# A fitted model's guesses for real and hypothetical materials

When cubic Rb<sub>3</sub>AuO(110) grown on monoclinic Y<sub>2</sub>GeO<sub>5</sub>(20-1) is calculated with ML-r2SCAN+rVV10 (remark: this method failed a lab check), the interfacial work of separation is 0.79 J m⁻².
When monolayer PtTe2 on Cr(110) is calculated with ML-r2SCAN+rVV10, the rigid work of separation is 2.00 J m⁻².
When cubic MgAl<sub>2</sub>O<sub>4</sub>(111) contacted by C15 YRh<sub>2</sub>(111) is calculated with ML-r2SCAN+rVV10 with HSE06 band edges (remark: this method failed a lab check), the Schottky barrier height for electrons is 2.04 eV.
We ran ML-HSE06 on Mg2SnO4 in Pbam and found that its estimated band gap is 4.61 eV.